Estimates for ideal, clean interfaces

crystal & functional & work of interfacial separation [J/m2] \\
\hline
hexagonal WC (112̄0)/cubic Mo₃Si (100) & ML-estimated r2SCAN+rVV10 & 5.67 \\